{"compound": "(11-21)-oriented Ni2 Pt7 surface", "space_group": "P-31m, no. 162", "method": "an ML model of the study of adsorption in HSE06 (starting from r2SCAN's structures)", "adsorption energy of H by HSE06 [eV]": -0.62}